## monolayer PbI2 on Pb(110)
ML-r2SCAN+rVV10 with HSE06 band edges results
remark: this method failed a lab check
electron barrier: -0.3 eV

## Ni(111)/α-In2Se3 monolayer (tetrahedral In down) contact
ML-r2SCAN+rVV10 with HSE06 band edges results
remark: this method failed a lab check
electron barrier: 0.3 eV

## TaSe2/PtS2 monolayer contact
ML-r2SCAN+rVV10 with HSE06 band edges results
remark: this method failed a lab check
electron barrier: 1.3 eV

## Pt(110)/GaS monolayer contact
ML-r2SCAN+rVV10 with HSE06 band edges results
remark: this method failed a lab check
electron barrier: 1.0 eV